Estimates, from a fitted model

Columns: ML-estimated characteristic Debye temperature [K]; ML-estimated mean atomic volume [Å³ per atom]; ML-estimated Young's modulus [GPa]; ML-estimated ΔH_f [eV/atom]; ML-estimated fusion temperature [K]
LuOs1.92Zr0.08 (P6_3/mmc), 269 17.52 220 -0.35 2691
SrGa3, 291 22.9 80 -0.42 1051
CaNiBi, 218 22.8 78 -0.53 1253
PrNi4Cd (F-43m), 299 15.03 130 -0.30 1404
Ce4As3 (I-43d), 231 26.7 90 -1.4 2093
Zn5Bi3, 152 25.4 38 -0.01 702
MgPdY4 (F-43m), 224 27.5 61 -0.41 1186
Zr5AlSi3, 453 18.45 220 -0.9 2351
HfNiAs2, 299 16.06 150 -0.74 1592
Cr2C, 662 9.58 330 -0.16 1942
La3Co4Sb13 (Pm-3n), 282 23.8 120 -0.50 1314
Tm3S4, 283 22.0 100 -2.3 1994
Ir6W6C, 354 14.11 440 -0.23 2536
GeH11C6S, 231 10.55 9 -0.06 331
BMgMnO4 (Pnma), 606 9.74 160 -2.6 1598
YCoZn4.5Cd0.5, 344 16.43 140 -0.31 1176
Ba0.42Pt4Sb6.33Si5.67, 267 21.7 120 -0.43 1248
YbBi0.5Fe0.5Au, 163 21.8 80 -0.61 1257
KSb13 (Fm-3c), 164 32.4 35 -0.06 678
Ce6Ga32S21 (P31m), 288 20.9 80 -0.9 1206
MnVTe5, 150 27.6 34 -0.31 901
CoTa4Te8, 174 24.9 69 -0.47 1444
NPd, 348 11.48 150 0.27 1277
BaHf2Ge2, 242 24.4 110 -0.64 1917
Ta6SiNi6, 351 13.85 290 -0.40 1936
GeCo3N, 365 10.55 210 -0.16 1238
SrSn3Te, 176 30.6 50 -0.63 913
SiRh2, 373 13.10 240 -0.72 1857
MgCd2Sb2, 182 26.9 43 -0.24 939
Yb0.85Mn3.92Mg0.08As12, 332 18.56 120 -0.32 1167
LiNiAs, 307 14.09 78 -0.52 1146
LaHSe4O9, 259 14.74 45 -1.5 829